Output of a DFT surrogate:

a-SiO2/(Al,Lu)O_x/a-HfO2 (Al:Lu = 50:50 in the interlayer) was studied in ML-r2SCAN (remark: a learned potential made the glass; this method failed a lab check; the HfO2 is largely crystalline), where its threshold voltage shift equals -0.091 V.
Within ML-r2SCAN, amorphous SiO2/HfO2 with an oxide layer of 50% Lu and 50% Mg (remark: a learned potential made the glass; this method failed a lab check; the HfO2 is largely crystalline) is found to have a threshold voltage shift of -0.292 V.